Estimates for ideal, clean interfaces

With surrogate r2SCAN+rVV10, we obtain for cubic ZrRh$_3$ (110)/cubic Cu (100) a separation work of 3.5 J/m².
With surrogate r2SCAN+rVV10, we obtain for orthorhombic SrZnO$_2$ (001)/cubic BP (111)A a separation work of 2.56 J/m².
With surrogate r2SCAN+rVV10, we obtain for cubic GdSb (100)/orthorhombic In$_4$Se$_3$ (010) (remark: this method failed a lab check: work of separation) a separation work of 0.43 J/m².
Calculations on tetragonal Ta$_2$Se (001)/trigonal SrZn$_2$P$_2$ (0001) with surrogate r2SCAN+rVV10 (remark: this method failed a lab check: work of separation) yield a separation work of 0.56 J/m².
With surrogate r2SCAN+rVV10, we obtain for I4/m Ti4O5(100) on Fm-3m NbC(100) a separation work of 1.96 J/m².
With surrogate r2SCAN+rVV10, we obtain for P4/mmm TiAl(110) on P4/nmm LaCuOSe(101) (remark: this method failed a lab check: work of separation) a separation work of 1.77 J/m².
Calculations on cubic YPt$_3$ (111)/TaN (10$\bar{1}$0) (P$\bar{6}$2m) with surrogate r2SCAN+rVV10 yield a separation work of 4.74 J/m².
Calculations on rhombohedral LaCuO$_3$ (01$\bar{1}$2)/cubic HoHg (100) with surrogate r2SCAN+rVV10 yield a separation work of 6.75 J/m².
Calculations on tetragonal Nb$_3$Si$_2$ (110)/hexagonal MoS$_2$ (0001) with surrogate r2SCAN+rVV10 (remark: this method failed a lab check: work of separation) yield a separation work of 1.2 J/m².
Calculations on HfO$_2$ (101) (tetragonal zirconia structure) covered by W (110) with surrogate r2SCAN+rVV10 (remark: this method failed a lab check: a work of adhesion's change between two substrates) yield an ideal work of separation (W$_{sep}$) of 1.8 J/m².
With surrogate r2SCAN+rVV10, we obtain for hexagonal Er (0001)/cubic LaPd$_3$ (100) a separation work of 3.98 J/m².
Calculations on Ca-terminated CaSnO$_3$ (010) (orthorhombic perovskite structure) covered by CuZn (110) with surrogate r2SCAN+rVV10 (remark: this method failed a lab check: a work of adhesion's change between two substrates) yield an ideal work of separation (W$_{sep}$) of 0.96 J/m².
Calculations on P63mc InN(10-10) on Fm-3m MnO(100) with surrogate r2SCAN+rVV10 yield a separation work of 1.22 J/m².
Calculations on TiSi$_2$ (001) (C49 structure) covered by Hf (0001) with surrogate r2SCAN+rVV10 (remark: this method has passed no lab check, and failed one on pairs that react) yield an ideal work of separation (W$_{sep}$) of 4.07 J/m².
Calculations on cubic PaAs (100)/cubic CaS (100) with surrogate r2SCAN+rVV10 (remark: this method failed a lab check: work of separation) yield a separation work of 1.51 J/m².
With surrogate r2SCAN+rVV10, we obtain for Pm-3m Fe4N(110) on Fm-3m NaI(110) (remark: this method failed a lab check: work of separation) a separation work of 0.65 J/m².
Calculations on Y$_2$SiO$_5$ (001) (X2 oxyorthosilicate structure) covered by Sr (001) with surrogate r2SCAN+rVV10 (remark: this method failed a lab check: a work of adhesion's change between two substrates) yield an ideal work of separation (W$_{sep}$) of 1.02 J/m².
With surrogate r2SCAN+rVV10, we obtain for tetragonal Mo$_5$Ge$_3$ (110)/cubic Cu$_3$VSe$_4$ (110) (remark: this method failed a lab check: work of separation) a separation work of 1.8 J/m².
With surrogate r2SCAN+rVV10, we obtain for TiC (110) (rock salt structure) covered by Sc (0001) (remark: this method has passed no lab check, and failed one on pairs that react) an ideal work of separation (W$_{sep}$) of 4.68 J/m².
With surrogate r2SCAN+rVV10, we obtain for hexagonal TiB$_2$ (0001)/hexagonal Pd$_2$Si (0001) a separation work of 4.35 J/m².
With surrogate r2SCAN+rVV10, we obtain for orthorhombic SrCaGe (001)/tetragonal LaOF (101) a separation work of 0.72 J/m².
Calculations on cubic Al (111)/orthorhombic ZrO$_2$ (210) with surrogate r2SCAN+rVV10 (remark: this method failed a lab check: work of separation) yield a separation work of 1.29 J/m².
Calculations on hexagonal ZrNi$_3$ (10$\bar{1}$0)/hexagonal MgMoN$_2$ (10$\bar{1}$0) with surrogate r2SCAN+rVV10 (remark: this method failed a lab check: work of separation) yield a separation work of 2.33 J/m².
With surrogate r2SCAN+rVV10, we obtain for TiSi (210) (FeB structure) covered by Ir (001) (remark: this method has passed no lab check, and failed one on pairs that react) an ideal work of separation (W$_{sep}$) of 5.17 J/m².
With surrogate r2SCAN+rVV10, we obtain for Mo$_2$C (110) (ζ-Fe2N structure) covered by Ni (111) (remark: this method has passed no lab check, and failed one on pairs that react) an ideal work of separation (W$_{sep}$) of 3.94 J/m².
With surrogate r2SCAN+rVV10, we obtain for hexagonal YGa$_2$ (11$\bar{2}$0)/trigonal MgO$_2$H$_2$ (0001) (remark: this method failed a lab check: work of separation) a separation work of 0.59 J/m².
Calculations on hexagonal YB$_2$ (10$\bar{1}$1)/orthorhombic Sr$_3$GeO (010) with surrogate r2SCAN+rVV10 (remark: this method failed a lab check: work of separation) yield a separation work of 1.52 J/m².
With surrogate r2SCAN+rVV10, we obtain for tetragonal Ti$_5$Se$_4$ (110)/tetragonal Sn (110) a separation work of 0.88 J/m².
With surrogate r2SCAN+rVV10, we obtain for cubic Ta$_3$Al$_2$C (110)/cubic YB$_6$ (110) a separation work of 3.54 J/m².
With surrogate r2SCAN+rVV10, we obtain for cubic Cu (111)/cubic AlSb (110) (remark: this method failed a lab check: work of separation) a separation work of 1.72 J/m².
With surrogate r2SCAN+rVV10, we obtain for cubic Na (110)/orthorhombic SrN$_6$ (113) (remark: this method failed a lab check: work of separation) a separation work of 0.38 J/m².
Calculations on hexagonal Pd$_2$Si (11$\bar{2}$1)/tetragonal Co$_2$B (110) with surrogate r2SCAN+rVV10 yield a separation work of 4.04 J/m².